Predictions of a model fitted to DFT for materials that may not exist

Within ML-r²SCAN, Nb9O21(PO4) (C2) is found to have a r2SCAN high-frequency relative permittivity of 5.01.

Within ML-r²SCAN, a neutral silver vacancy (VAg) in LiAgAl₂S₄ (Pc, #7) (at the Ag-rich extreme) is found to have a defect formation enthalpy ΔH_f of 1.69 eV.